# Approximate values from a learned model

ML-r²SCAN run on TiV (space group Fd-3m) finished: Drude plasma frequency = 4.12 eV
ML-r²SCAN run on Sc8CS4Cl3 (space group R-3m) finished: Drude plasma frequency = 2.58 eV